Surrogate-model predictions

Crystal	Functional	Remark	W_sep [J/m2]
Ag(111) on B-ended MoB2(0001) (rhombohedral MoB2 structure)	ML-estimated r²SCAN+rVV10	this method has passed no lab check, and failed one on pairs that react	2.2
Fe3Al (111) (Fm-3m) deposited on Ni3Se2 (10-11) (R32)	ML-estimated r²SCAN+rVV10	-	2.2
Cu(001) on MgTiO3(0001) (ilmenite structure)	ML-estimated r²SCAN+rVV10	this method failed a lab check: a work of adhesion's change between two substrates	0.9
Pbcn W2C(101) on R-3m PtCoO2(01-12)	ML-estimated r²SCAN+rVV10	-	3.3
Y2C3 (110) (I-43d) deposited on Nb (110) (Im-3m)	ML-estimated r²SCAN+rVV10	-	2.6
CuAl2 (211) (I4/mcm) deposited on NbRh3 (110) (Pm-3m)	ML-estimated r²SCAN+rVV10	-	4.9
InGaAs2 (001) (P-4m2) [zincblende (100)] deposited on SrO2 (001) (I4/mmm)	ML-estimated r²SCAN+rVV10	-	0.6
TiTe2 (0001) (P-3m1) deposited on Nb3Pt (111) (Pm-3n)	ML-estimated r²SCAN+rVV10	-	2.2
CoB (210) (Pnma) deposited on NiSi2 (110) (Fm-3m)	ML-estimated r²SCAN+rVV10	-	3.5
RuSe2 (100) (Pa-3) deposited on BaZrN2 (001) (P4/nmm)	ML-estimated r²SCAN+rVV10	-	0.8
CuZn(110) on Y2SiO5(−111) (X2 oxyorthosilicate structure)	ML-estimated r²SCAN+rVV10	this method failed a lab check: a work of adhesion's change between two substrates	1
Cu (111) (Fm-3m) deposited on Nb3Ge (111) (Pm-3n)	ML-estimated r²SCAN+rVV10	-	3.4
NbP (001) (I41md) deposited on BaAg5 (10-10) (P6/mmm)	ML-estimated r²SCAN+rVV10	-	2.6
P4/mmm MnIr(112) on Pnnm PtGe2(010)	ML-estimated r²SCAN+rVV10	-	3.1
Pm-3n Mo3Ga(110) on P63/mmc Re(10-10)	ML-estimated r²SCAN+rVV10	-	5.2
Ag3Sn (100) (Pmmn) deposited on Ga (111) (Cmce)	ML-estimated r²SCAN+rVV10	-	1.5